Estimates, from a fitted model

Columns: ML-estimated polycrystalline bulk modulus [GPa]; ML-estimated heat of formation [eV/atom]; ML-estimated highest phonon frequency [cm-1]; ML-estimated heat conductivity [W m⁻¹ K⁻¹]; ML-estimated Debye temperature [kelvin]
Cd3Pd: 90, -0.30, 156, 90, 210
Fe0.7912Cd0.0688Te: 31, -0.18, 236, 1.83, 183
CrO: 150, -1.94, 433, 15.2, 513
Fe(AuF4)F: 27, -1.80, 626, 1.91, 219
Fe1.4Mg0.6SiO4: 140, -2.51, 984, 2.86, 577
SbSe: 40, -0.23, 199, 1.03, 191
C3N: 40, 0.19, 2009, 36.4, 520
CeAl3Fe15PPt3: 150, -0.32, 392, 8.4, 337
MoCo4: 220, -0.02, 281, 18.4, 465
rhenium tetrabromide: 13, -0.47, 290, 1.33, 124
Rh2Ge3: 150, -0.47, 279, 10.8, 340
YbSc2Sb2: 67, -1.06, 239, 2.80, 246
Na2SeBr6: 16, -0.88, 238, 0.60, 150
Li2Zr2O5: 120, -3.28, 754, 3.28, 568
MgZn3SiN4: 160, -0.75, 891, 5.6, 566
V2W2O9 [Pbcn]: 130, -2.38, 927, 4.33, 428
V2AlTi: 130, -0.22, 348, 21.5, 426
Sb1.94Cr0.06Te3: 35, -0.13, 169, 1.13, 162
Ge0.9Ru0.1Te2: 26, -0.12, 248, 1.05, 169
Ni3P0.7Rh0.3: 210, -0.37, 389, 12.3, 395
Cr0.998Mn0.002CO3 [No. 167]: 130, -1.89, 1453, 9.7, 651
CdBi2Se4: 46, -0.41, 176, 0.78, 171
CaFe2Al9: 90, -0.27, 404, 6.1, 496
Fe4Ir2O9: 210, -1.38, 690, 8.8, 451
Zn0.66Fe0.34Se [F-43m]: 57, -0.66, 251, 2.99, 249
Cd0.35Sr0.65F2 [No. 225]: 74, -3.56, 393, 2.30, 341
PrAuOS: 72, -2.04, 499, 1.96, 213
CdHSe2: 26, -0.33, 1615, 1.60, 165
Cr0.63Fe0.37F3: 28, -2.81, 646, 3.57, 423
BaNiO6Si2: 80, -2.86, 1093, 2.77, 441
MgP4Zn6 [No. 187]: 72, -0.39, 337, 2.27, 335
SrCrFeO4: 130, -2.45, 721, 4.08, 469